Machine-learning estimates, not calculations

Q: What does ML-estimated hybrid DFT (HSE06) give for Zn on B's site next to interstitial Cl in BN (F-43m)?
A: The pair binding energy for Zn_B′ + Cl_i^{•} -> (Zn_B-Cl_i)^{×} (energy cost of separating the pair) is 1.45 eV.

Task: estimate the ML-estimated hybrid DFT (HSE06) result for diffusion of the Zn_Zr-V_Zr complex in ZrO2 (P4_2/nmc, #137) (tetragonal, q = -6).
Answer: migration barrier 2.6 eV